Estimates for ideal, clean interfaces

crystal, theory, work of separation [J/m²]
tetragonal Nb3B2(100)/tetragonal Fe2B(101) interface, ML-predicted r2SCAN+rVV10, 4.41